Neural-network predictions for real and hypothetical materials.

When Y3Cu3S (Cmcm) is calculated with ML-r2SCAN meta-GGA, the interband imaginary permittivity ε″ at 0.75 eV is 47.5.
When scandium hafnium tantalum carbide (ScHfTaC) (P6_3mc, no. 186) is calculated with ML-r2SCAN meta-GGA, the interband imaginary permittivity ε″ at 0.75 eV is 37.4.
When intermetallic ScNbCo2 (P4/mmm, no. 123) is calculated with ML-r2SCAN meta-GGA, the interband imaginary permittivity ε″ at 0.75 eV is 23.6.
When RbAu3B2 (Pnma) is calculated with ML-r2SCAN meta-GGA, the interband imaginary permittivity ε″ at 0.75 eV is 19.1.
When intermetallic Ca2Pd4Ga3Sn (P-4m2, no. 115) is calculated with ML-r2SCAN meta-GGA, the interband imaginary permittivity ε″ at 0.75 eV is 61.
When scandium zirconium niobium carbide (ScZr2NbC4) (P2/m, no. 10) is calculated with ML-r2SCAN meta-GGA, the interband imaginary permittivity ε″ at 0.75 eV is 31.0.
We ran ML-r2SCAN meta-GGA on intermetallic La2MgSn9 (P4/mmm, no. 123) and found that its interband imaginary permittivity ε″ at 0.75 eV is 109.
We ran ML-r2SCAN meta-GGA on ZrPd4Pt3 (R-3m) and found that its interband imaginary permittivity ε″ at 0.75 eV is 70.